# Learned estimates of DFT results for real and hypothetical materials (not calculations)

[ML-DFT-r2SCAN] ScNiB₂ in Pnma: E_form = -0.7 eV atom⁻¹
[ML-DFT-r2SCAN] NaZrGe₂N₃ in P4₁2₁2: E_form = -0.7 eV atom⁻¹
[ML-HSE06 on a learned potential's paths] LiBaBiS₃ in Pnma, migration of the S vacancy, ion charge: -2, path: the easiest: migration energy ΔE_m = 0.6 eV
[ML-DFT-HSE06] Y15FeO16(O2)8 in Cm: predicted VBM–CBM gap = 3.8 eV
[an ML model of a learned potential] a-S₅₆As₂₈Ga₉Ge₇: ρ_mass = 3.2 g/cm^3
[ML-DFT-r2SCAN] Hf2Ti5Al39Ga4Cu10 in Pnc2: bare plasma frequency ω_pl = 3.1 eV
[ML-r²SCANh] dysprosium indate in P6₃cm (remark: without LO-TO splitting): top zone-centre optical mode = 653 cm⁻¹
[ML-DFT-HSE06] NaSr4Sb3O12 in Im-3m, (100) surface, from the bulk band edges: VBM depth below vacuum = 5.5 eV